Estimates, from a fitted model

For each compound: ML-estimated bandgap [electronvolts]; ML-estimated bulk modulus [GPa]; ML-estimated Young's modulus [GPa]
K3N6IO10 is 3.05 18.6 22.8
PtBr2 [Pnma, No. 62] is 1.88 17.9 21.8
Cd2Sn2AsP3 is 0.97 62 73
K4HfS4 is 3.32 20.8 22.6
Li0.04K0.96F is 10.43 31.9 40.9
Cs0.2Tl0.8CuPSe3 is 1.74 27.6 31.3
Ga0.796In0.204As0.07Sb0.93 [F-43m, No. 216] is 0.52 55 75
Cd6AsClO5 is 1.99 87 76
KScSiS4 [P2_1, No. 4] is 2.86 28.5 40.9
BaAl2Se4 [Fddd, No. 70] is 4.12 32.1 46.0
AgSb(SiS3)2 is 2.08 29.1 38.9
Si0.85Ge0.15O2 is 7.46 45.5 89
C8H18Cl2N6O4Pd is 3.47 13.8 19.4
Ga1.6Cu0.5S2.5 is 2.46 67 80
Pr4TiSe4O4 is 0.42 79 94
Dy0.94Pr0.06VO4 [I41/amd] is 3.67 129 134